Estimated by a model fitted to DFT

Formula  Symmetry  Case  Method  Result
hexagonal gallium mononitride  -  Na$_\text{Ga}$–In$_\text{Ga}$ pair  surrogate HSE  binding energy (positive means attraction) for neutral pair from neutral constituents 0.04 eV
polar orthorhombic hafnium(IV) oxide  Pca2$_1$, orthorhombic  La$_\text{Hf}$–Br$_\text{O}$ pair  estimated HSE  binding energy (positive means attraction) for (Br$_\text{O}$-La$_\text{Hf}$)$^{-2}$ from Br$_\text{O}^{-1}$ + La$_\text{Hf}^{-1}$ 0.47 eV
α-quartz silicon(IV) oxide  -  V$_\text{Si}$–Cd$_\text{Si}$ pair  ML-HSE  binding energy (positive means attraction) for (Cd$_\text{Si}$-V$_\text{Si}$)$^{-2}$ from Cd$_\text{Si}^{-2}$ + V$_\text{Si}^{0}$ 2.19 eV
baddeleyite (zirconium(IV) oxide)  -  Ta$_\text{Zr}$–Sr$_\text{Zr}$ pair  ML-predicted HSE  binding energy (positive means attraction) for Fermi energy at mid-gap 0.51 eV
zinc-blende SiGe  -  Zr$_\text{Si}$–Sn$_\text{Ge}$ pair, ordered arrangement of the alloy atoms  ML-estimated HSE  binding energy (positive means attraction) for neutral pair from neutral constituents 0.07 eV
diamond cubic elemental silicon  Fd$\bar{3}$m, cubic  pair made of a vanadium interstitial defect and substitutional tin  estimated HSE  binding energy (positive means attraction) for neutral pair from neutral constituents 0.12 eV
w-aluminium nitride  -  P$_\text{N}$–Be$_\text{Al}$ pair  ML-HSE  binding energy (positive means attraction) for (Be$_\text{Al}$-P$_\text{N}$)$^{+5}$ from Be$_\text{Al}^{0}$ + P$_\text{N}^{+3}$ + 2 h⁺ 3.28 eV
CuAu-I ordered InGaAs$_2$  P$\bar{4}$m2, tetragonal  W$_\text{In}$–N$_\text{As}$ pair, ordered arrangement of the alloy atoms  estimated HSE  binding energy (positive means attraction) for Fermi energy at mid-gap 0.26 eV
2H-tungsten(IV) sulfide  P6$_3$/mmc, hexagonal  Si$_\text{W}$–Fe$_\text{W}$ pair  ML-predicted HSE  binding energy (positive means attraction) for neutral pair from neutral constituents 0.05 eV
zinc-blende gallium monoarsenide  -  Sn$_\text{Ga}$–As$_\text{Ga}$ pair  estimated HSE  binding energy (positive means attraction) for (As$_\text{Ga}$-Sn$_\text{Ga}$)$^{+1}$ from As$_\text{Ga}^{0}$ + Sn$_\text{Ga}^{+1}$ 0.11 eV
hafnium zirconate  Pc, monoclinic  La$_\text{Zr}$–Ge$_\text{Zr}$ pair, ordered arrangement of the alloy atoms  estimated HSE  binding energy (positive means attraction) for neutral pair from neutral constituents 0.67 eV
tetragonal rutile tin(IV) oxide  -  Fe$_\text{i}$–Fe$_\text{Sn}$ pair  ML-predicted HSE  binding energy (positive means attraction) for (Fe$_\text{Sn}$-Fe$_\text{i}$)$^{+3}$ from Fe$_\text{Sn}^{+1}$ + Fe$_\text{i}^{+2}$ 0.23 eV
rock-salt magnesium monoxide  -  Co$_\text{i}$–Sn$_\text{Mg}$ pair  ML-HSE  binding energy (positive means attraction) for neutral pair from neutral constituents 0.69 eV
alpha-quartz germanium(IV) oxide  -  Zr$_\text{Ge}$–C$_\text{O}$ pair  surrogate HSE  binding energy (positive means attraction) for (C$_\text{O}$-Zr$_\text{Ge}$)$^{+4}$ from C$_\text{O}^{+3}$ + Zr$_\text{Ge}^{+1}$ 1.61 eV
4H-SiC  P63mc  Be on Si's site next to Te on Si's site  surrogate HSE  binding energy (positive means attraction) for neutral pair from neutral constituents 5.16 eV
B4 zinc monoxide  -  V$_\text{O}$–C$_\text{Zn}$ pair  ML-HSE  binding energy (positive means attraction) for Fermi energy at the valence band edge -0.21 eV
2H-moly disulfide  P6$_3$/mmc, hexagonal  Re$_\text{Mo}$–Li$_\text{Mo}$ pair  ML-estimated HSE  binding energy (positive means attraction) for (Li$_\text{Mo}$-Re$_\text{Mo}$)$^{-2}$ from Li$_\text{Mo}^{-3}$ + Re$_\text{Mo}^{+1}$ 1.38 eV
zinc-blende CdTe  F-43m  Cl on Te's site next to Mg on Cd's site  surrogate HSE  binding energy (positive means attraction) for neutral pair from neutral constituents 0.24 eV
α-aluminum(III) oxide  R$\bar{3}$c, rhombohedral  V$_\text{O}$–B$_\text{Al}$ pair  ML-predicted HSE  binding energy (positive means attraction) for (B$_\text{Al}$-V$_\text{O}$)$^{+1}$ from B$_\text{Al}^{0}$ + V$_\text{O}^{+1}$ 0.8 eV
hexagonal lanthanum sesquioxide  P$\bar{3}$m1, trigonal  Cu$_\text{i}$–Si$_\text{La}$ pair  ML-estimated HSE  binding energy (positive means attraction) for Fermi energy at mid-gap 0.66 eV
β-trisilicon tetranitride  P6$_3$/m, hexagonal  C$_\text{i}$–Ge$_\text{Si}$ pair  ML-predicted HSE  binding energy (positive means attraction) for (Ge$_\text{Si}$-C$_\text{i}$)$^{0}$ from Ge$_\text{Si}^{0}$ + C$_\text{i}^{0}$ 0.27 eV
beta-gallium sesquioxide  -  Be$_\text{i}$–Mg$_\text{Ga}$ pair  ML-predicted HSE  binding energy (positive means attraction) for neutral pair from neutral constituents 4.34 eV
h-BN  P63/mmc  Sn on B's site next to interstitial C  surrogate HSE  binding energy (positive means attraction) for Fermi energy at the conduction band edge 0.24 eV
indium gallium zinc oxide  P2/m, monoclinic  P$_\text{O}$–Mg$_\text{Ga}$ pair, ordered arrangement of the alloy atoms  estimated HSE  binding energy (positive means attraction) for Fermi energy at the conduction band edge -0.72 eV
zinc-blende gallium monophosphide  -  Cu$_\text{i}$–V$_\text{P}$ pair  ML-predicted HSE  binding energy (positive means attraction) for (V$_\text{P}$-Cu$_\text{i}$)$^{-2}$ from V$_\text{P}^{-1}$ + Cu$_\text{i}^{-1}$ 1.91 eV
C  Fd-3m  vacancy of C next to interstitial Ni  estimated HSE  binding energy (positive means attraction) for Fermi energy at the conduction band edge 5.5 eV